ML estimates for known or invented materials:

ML-r2SCAN meta-GGA run on V3ZnCr4O16 (C2/m) finished: sub-bandgap reflectance = 0.26
ML-r2SCAN meta-GGA run on Li5Ta2Ga4Sn2Au3 (P4/mmm) finished: maximum plasma energy ħω_p = 4.5 eV